Estimates, from a fitted model

# ML-estimated second-order elastic constant C11 [GPa]; ML-estimated thermal conductivity [W/(m K)]; ML-estimated formation enthalpy [eV/atom]
Ta4Ti3O16 = 277 3.09 -3.12
In2PtF10 = 60 1.76 -2.17
Gd0.95Ce0.05 = 65 6.3 -0.07
V0.86Mn0.14 = 247 30.6 -0.07
BVO4 (I-4, #82) = 94 10.2 -2.41
BaRb0.9Cs0.1F3 = 68 1.50 -3.64
CaC3 (Pm-3m, #221) = 165 26.8 0.02
NbPt = 459 45.8 -0.62
LiPd15Ti9 = 223 10.4 -0.59
F2 = 6.3 2.33 -0.22
Lu0.1Ag0.9 = 129 96 -0.12
NbTi0.9W0.1V = 188 14.8 -0.03
TiSn = 165 4.42 -0.43
K2AgBiI6 = 30.5 0.294 -0.88
Cs3As2F13 = 18.5 1.01 -2.64
Sm2Zr15Co2Si9C4 = 255 7.3 -0.88
Zn33Ir6Rh = 195 17.4 -0.25
PIr (P-6m2, #187) = 370 22.5 -0.60
Li3EuAl3Ga2Ge5 = 109 2.87 -0.39
W0.98Ni0.009Pt0.001Fe0.01 = 498 56 0.02
PtTa2 = 395 10.3 -0.44
Ga0.74Sn0.26Pd = 190 23.9 -0.61
CeNbV = 103 10.0 0.00